Task: estimate the ML-r2SCAN result for tetragonal YHf₂Ru₃ (space group P4/mmm).
Answer: estimated band gap 0.0 eV

Q: What does ML-r²SCAN+rVV10 give for P-6m2 WC(11-20) on P21/c Co2Al9(001) (remark: this method failed a lab check)?
A: The work of separation is 4.2 J/m².